# A fitted model's guesses for real and hypothetical materials (not simulated directly)

Q: What does ML-r2SCAN meta-GGA give for a neutral Y monovacancy in SY in Fm$\bar{3}$m (Y-rich)?
A: The formation energy is 1.16 eV.

Task: estimate the ML-r2SCAN+rVV10 result for the (010) surface of Ba$_2$CaF$_6$ in P$\bar{1}$ (from the bulk band edges).
Answer: ionization potential 7.64 eV